1. CaLa2S2Cl4 in I4/mmm: ML-r2SCAN basal-plane hole effective mass 0.86 m_0
2. K3RbH4 in P42/ncm: ML-r2SCAN+rVV10 basal-plane hole effective mass 1.80 m_0
3. MnBi<sub>2</sub>S<sub>2</sub>F<sub>4</sub> in No. 139: ML-r2SCAN basal-plane hole effective mass 0.96 m_0
4. GaCrSbO6 in P42nm: ML-r2SCAN basal-plane hole effective mass 2.82 m_0